# Estimates from a network trained on simulations (not simulated directly)

triclinic C9H10ClSeO3Sn in P-1 | ML-r2SCAN+rVV10 shifted to the HSE06 gap | refractive index at 589 nm: 1.87